Calculated results with some random noise added

{"formula": "monoclinic HfO2", "case": "nearest-neighbor pair of an O vacancy and a Zr atom occupying a Hf site", "xc": "approximate HSE06", "neutral-state association energy [eV]": -0.19}